Estimated by a model fitted to DFT

{"formula": "Y5Si3(10-10)/niobium diboride (10-11)", "xc": "ML-r2SCAN+rVV10", "work of separation [J/m²]": 3.2}
{"formula": "BaAgP(0001)/aluminum antimonide (111)A", "xc": "ML-r2SCAN+rVV10", "work of separation [J/m²]": 0.8}
{"formula": "P4/nmm PbClF(001) on Pnma Sb2Se3(101)", "xc": "ML-r2SCAN+rVV10", "work of separation [J/m²]": 0.2}
{"formula": "tin(110)/thallium bromide (110)", "xc": "ML-r2SCAN+rVV10", "remark": "this method failed a lab check: work of separation", "work of separation [J/m²]": 0.4}